Task: estimate the ML-HSE06 result for Au8SnSb2 (space group No. 2).
Answer: estimated VBM–CBM gap 0.00 eV

Q: What does ML-HSE06 give for In3Ag2NiBr9 (space group No. 11)?
A: The estimated VBM–CBM gap is 2.23 eV.

Q: What does ML-HSE06 give for MnMo7(P2O7)8 (space group No. 2)?
A: The estimated VBM–CBM gap is 1.10 eV.

Task: estimate the ML-DD-RSH-CAM result for CaSi2O5 (space group Pbam).
Answer: estimated VBM–CBM gap 9.20 eV